Machine-learning estimates, not calculations

Task: estimate the estimated r2SCAN+rVV10 result for the orthorhombic Cu₃Ge(001)/rhombohedral Ga₂O₃(0001) interface (remark: this method failed a lab check: work of separation).
Answer: W_sep 1.34 J/m2

Task: estimate the estimated r2SCAN+rVV10 result for CoAl(110)/Cu₂O(111) (cuprite type) (remark: this method failed a lab check: a work of adhesion's change between two substrates).
Answer: W_sep 2.4 J/m2

Q: What does estimated r2SCAN+rVV10 give for the cubic ScAl₃(110)/tetragonal Ta₃B₂(100) interface?
A: The W_sep is 3.56 J/m2.

Q: What does estimated r2SCAN+rVV10 give for Fm-3m YB12(110) on Cmcm NiB(010)?
A: The W_sep is 3.02 J/m2.

Task: estimate the estimated r2SCAN+rVV10 result for Ca(001)/Si₃N₄(0001) (β-silicon nitride structure) (remark: this method failed its lab check).
Answer: W_sep 2.24 J/m2

Task: estimate the estimated r2SCAN+rVV10 result for the L12 HfIr₃(100)/hexagonal NdGa₂(101̄1) interface.
Answer: W_sep 4.49 J/m2

Q: What does estimated r2SCAN+rVV10 give for the cubic Co₂MnGa(110)/tetragonal V₃B₂(100) interface?
A: The W_sep is 4.91 J/m2.

Task: estimate the estimated r2SCAN+rVV10 result for the cubic LaB₆(111)/rhombohedral YOF(0001) interface (remark: this method failed a lab check: work of separation).
Answer: W_sep 0.51 J/m2

Task: estimate the estimated r2SCAN+rVV10 result for the tetragonal CuAl₂(110)/rhombohedral RbSmS₂(0001) interface (remark: this method failed a lab check: work of separation).
Answer: W_sep 0.28 J/m2

Task: estimate the estimated r2SCAN+rVV10 result for the InSe(0001) (P6₃/mmc)/orthorhombic Ba₂ZnBi₂(011) interface.
Answer: W_sep 0.41 J/m2

Q: What does estimated r2SCAN+rVV10 give for the monoclinic Ba₂ZnO₃(001)/tetragonal PrOCl(001) interface?
A: The W_sep is 0.54 J/m2.

Q: What does estimated r2SCAN+rVV10 give for the tetragonal MnAl(201)/monoclinic MoO₂(100) interface?
A: The W_sep is 2.08 J/m2.